| Formula | Space group | System | Theory | Remark | Result |
|---|---|---|---|---|---|
| VMnCs4I2Br10 | P3 | - | ML-r2SCAN+U+rVV10 | - | electron effective mass m* 3.1 m_0 |
| Tl4Ru4O13 | R-3m | - | ML-HSE06 | - | estimated energy gap 0.00 eV |
| film of pyrite CuS2(100) on orthorhombic SrBi2Ta2O9(100) | - | - | ML-r2SCAN+rVV10 with HSE06 band edges | this method failed a lab check | electron barrier height 1.00 eV |
| PbZrxSn1−xO3 (x = 0.25)/CaxPb1−xZrO3 (x = 0.5) interface (substrate: PbZrO3(001)) | - | - | an ML model of a dielectric-dependent hybrid + SOC | this method failed a lab check | valence band discontinuity ΔEv (positive if higher in the first layer) -0.39 eV |
| Hf3N5F9 | P1 | - | ML-optB86b-vdW | - | ΔEf -2.70 eV per atom |
| a-Ge0.81Ba0.12Ti0.05Bi0.02O1.87 | - | - | ML-r2SCAN+rVV10 | a learned potential made the glass | tensile modulus 52.1 GPa |
| Y8Sc23TcO48 | P2 | interstitial H | ML-HSE06 | further charges may be stable | trap level Et − Ev (+/0) 1.97 eV |
| ZnScK3Fr2Br10 | P21/m | - | ML-r2SCAN+rVV10 | - | electron effective mass m* 8.1 m_0 |
| PbTeO3 | P21/c | (010) surface | ML-r²SCAN | - | ionization potential 5.68 eV |
| AlGa3Cu4Br8 | P1 | - | ML-r²SCAN | - | total (electronic + ionic) dielectric constant 10.4 |
| Cu5Ti3 | P4/mmm | (104)-oriented surface | ML-r²SCAN | - | surface energy per unit area 2.02 J/m2 |
| a-Lu0.8Si0.2O1.6 on a Si3Ge substrate | - | - | ML-r2SCAN with hybrid band edges | a learned potential made the glass; this method failed a lab check | conduction band discontinuity ΔEc (positive if higher in the insulator) 2.25 eV |